Output of a DFT surrogate for real and hypothetical materials:

glassy Ge17Se26S57 | ML-r2SCAN (remark: a learned potential made the glass) | static dielectric constant 5.8
glassy Zr0.6La0.31Al0.09O0.881N0.612 | ML-r2SCAN (remark: a learned potential made the glass) | static dielectric constant 26
glassy Si44As24Se32 | ML-r2SCAN (remark: a learned potential made the glass) | static dielectric constant 10
glassy Si0.61Ca0.18Mg0.12B0.09O1.163N0.328 | ML-r2SCAN (remark: a learned potential made the glass) | static dielectric constant 7.4
glassy Ge27Se27S46 | ML-r2SCAN (remark: a learned potential made the glass) | static dielectric constant 6.1
amorphous Si85Mg15 oxynitride with 33% N | ML-r2SCAN (remark: a learned potential made the glass) | static dielectric constant 6.3
glassy (ZrO2)0.974(La2O3)0.026 | ML-r2SCAN (remark: a learned potential made the glass) | static dielectric constant 24
glassy Al0.49Ba0.2Mg0.2Hf0.11O0.952N0.269 | ML-r2SCAN (remark: a learned potential made the glass) | static dielectric constant 12
glassy W0.67B0.33O1.002N1.002 | ML-r2SCAN (remark: a learned potential made the glass) | static dielectric constant 14
amorphous Al40Si24Hf20Y16 oxide | ML-r2SCAN (remark: a learned potential made the glass) | static dielectric constant 11
amorphous Zr68Hf26Nb6 oxide | ML-r2SCAN (remark: a learned potential made the glass) | static dielectric constant 23
glassy (HfO2)0.718(La2O3)0.176(TiO2)0.106 | ML-r2SCAN (remark: a learned potential made the glass) | static dielectric constant 21
amorphous Al54Si46 oxynitride with 5% N | ML-r2SCAN (remark: a learned potential made the glass) | static dielectric constant 6.3
glassy (HfO2)0.53(SiO2)0.29(ZrO2)0.1(MgO)0.08 | ML-r2SCAN (remark: a learned potential made the glass) | static dielectric constant 13
glassy (Al2O3)0.408(CaO)0.239(GeO2)0.211(SiO2)0.141 | ML-r2SCAN (remark: a learned potential made the glass) | static dielectric constant 9
glassy (GeO2)0.476(In2O3)0.21(Ga2O3)0.189(ZnO)0.126 | ML-r2SCAN (remark: a learned potential made the glass) | static dielectric constant 12
amorphous Ni61Hf24Ti15 oxide | ML-r2SCAN (remark: a learned potential made the glass) | static dielectric constant 17
glassy Si10B22C27N41 (at.%, mass density 2.492 g cm⁻³) | ML-r2SCAN (remark: a learned potential made the glass) | static dielectric constant 8
glassy Al20Te28Se52 | ML-r2SCAN (remark: a learned potential made the glass) | static dielectric constant 17
glassy (TiO2)0.464(ZnO)0.232(In2O3)0.105(SiO2)0.199 | ML-r2SCAN (remark: a learned potential made the glass) | static dielectric constant 17
glassy (Ga2O3)0.532(GeO2)0.413(In2O3)0.056 | ML-r2SCAN (remark: a learned potential made the glass) | static dielectric constant 11
amorphous Y47Sc28Al25 oxide | ML-r2SCAN (remark: a learned potential made the glass) | static dielectric constant 17
glassy (ZnO)0.689(Ga2O3)0.111(GeO2)0.2 | ML-r2SCAN (remark: a learned potential made the glass) | static dielectric constant 12
glassy (In2O3)0.6(SnO2)0.304(HfO2)0.096 | ML-r2SCAN (remark: a learned potential made the glass) | static dielectric constant 16
amorphous As22Sb25S40Se13 | ML-r2SCAN (remark: a learned potential made the glass) | static dielectric constant 17
glassy Si27B20N22Se31 (mass density 2.011 g cm⁻³) | ML-r2SCAN (remark: a learned potential made the glass) | static dielectric constant 7.4
glassy Te0.64Y0.36O0.659N0.774 | ML-r2SCAN (remark: a learned potential made the glass) | static dielectric constant 20
60.1HfO2–24.3TeO2–8.1B2O3–7.5Ta2O5 glass (mol%) | ML-r2SCAN (remark: a learned potential made the glass) | static dielectric constant 16
glassy (In2O3)0.39(Ga2O3)0.305(ZnO)0.305 | ML-r2SCAN (remark: a learned potential made the glass) | static dielectric constant 14
glassy (SrO)0.724(Y2O3)0.081(ZrO2)0.119(SiO2)0.076 | ML-r2SCAN (remark: a learned potential made the glass) | static dielectric constant 15
glassy (SiO2)0.542(B2O3)0.205(SrO)0.181(ZrO2)0.072 | ML-r2SCAN (remark: a learned potential made the glass) | static dielectric constant 6.0
glassy Si0.71B0.29O0.947N0.605 | ML-r2SCAN (remark: a learned potential made the glass) | static dielectric constant 5.0